{"formula": "intermetallic Ca₃Y₂Al", "sg": "Cmmm", "xc": "ML-DFT-r2SCAN", "interband ε_2 at 1.25 eV": 25}